Values estimated by a neural network (not calculations).

[ML-r2SCAN+rVV10] As6 La2 N3 Sr12 (space group C2/m): shear modulus μ = 24.7 GPa